Machine-learning estimates for possibly hypothetical materials (not first-principles results).

As1 O4 Y1 (P1) by ML-HSE06 hybrid DFT → low-frequency dielectric constant 10.9
Ca1 In1 Ni1 O9 P2 (Pnma) by ML-r2SCAN+U and HSE06 → low-frequency dielectric constant 9.6
Al2 O4 V1 (Fdd2) by ML-r2SCAN meta-GGA → low-frequency dielectric constant 8.5
Ba2 F18 Zn7 (P-1) by ML-r2SCAN meta-GGA → low-frequency dielectric constant 9.7
Ca3Y4F18 (I-43m) by ML-r2SCAN meta-GGA → low-frequency dielectric constant 10.3
Ba2 O7 Pt1 Si2 (P-421m) by ML-r2SCAN+rVV10 and HSE06 → low-frequency dielectric constant 7.8
C13H13ClFNO6 (P21) by ML-r2SCAN and r2SCAN+rVV10 → low-frequency dielectric constant 3.86
Bi2 Nb2 O9 Zn1 (P321) by ML-HSEsol → low-frequency dielectric constant 64.2
Ba3Ge4Ta6O26 (P-62m) by ML-r2SCANh → low-frequency dielectric constant 29.0
ordered Fr2Cs0.125K0.875Sb (P63/mmc) by ML-r2SCAN+rVV10 → low-frequency dielectric constant 14.0
Ba1 Sr5 Te6 (I4/mcm) by ML-r2SCAN and r2SCAN+rVV10 → low-frequency dielectric constant 10.7
LaAc3Al4O12 (C2/m) by ML-r2SCANh → low-frequency dielectric constant 27.8
Al8 Ga3 N32 Y21 (Cc) by ML-r2SCAN meta-GGA → low-frequency dielectric constant 23.3
Cu2 F6 Fe1 (P21/c) by ML-r2SCAN+U and HSE06 → low-frequency dielectric constant 6.46
Ga2 Te4 Zn1 (P-43m) by ML-r2SCAN and r2SCAN+rVV10 → low-frequency dielectric constant 12.1
Cl1 Mn2 O4 P1 (P6/mcc) by ML-r2SCAN meta-GGA → low-frequency dielectric constant 9.5
Li1 P1 S3 (C2/m) by ML-PBEsol+U → low-frequency dielectric constant 8.6
Be1 F3 Na1 (C2/c) by ML-r2SCAN meta-GGA → low-frequency dielectric constant 5.26
Ag1 In3 S2 Sb2 (P-4m2) by ML-HSEsol → low-frequency dielectric constant 13.5
Cs2 F6 Rb1 V1 (R-3m) by ML-r2SCAN+U and HSE06 → low-frequency dielectric constant 7.2
TlY2BiO7 (P21/c) by ML-r2SCAN meta-GGA → low-frequency dielectric constant 20.0
TlSbO3 (Cmc21) by ML-r2SCAN and r2SCAN+rVV10 → low-frequency dielectric constant 18.5
ordered Ba0.5Ca0.5Al2O4 (P6322) by ML-r2SCAN meta-GGA → low-frequency dielectric constant 10.7
Sr7Cu16ZnO24 (Pm) by ML-r2SCAN+U and HSE06 → low-frequency dielectric constant 11.0
Ga1 H1 O2 (Pnma) by ML-r2SCAN meta-GGA → low-frequency dielectric constant 10.0
Li12Mg2ZrTe10 (Pnnm) by ML-r2SCAN and r2SCAN+rVV10 → low-frequency dielectric constant 11.6
YPO4 (I41/acd) by ML-r2SCAN meta-GGA → low-frequency dielectric constant 8.9
ordered LiInTe0.5Se1.5 (C2) by ML-r2SCAN and r2SCAN+rVV10 → low-frequency dielectric constant 8.5
Ba1 Ni1 O4 (P-1) by ML-r2SCAN and HSE06 → low-frequency dielectric constant 10.6
As8 Mg3 Si6 (R-3m) by ML-r2SCAN meta-GGA → low-frequency dielectric constant 13.0
Ni1 O5 Sr4 (Pmmn) by ML-r2SCAN and HSE06 → low-frequency dielectric constant 16.4
SrSc2O4 (P21) by ML-r2SCAN0 → low-frequency dielectric constant 16.5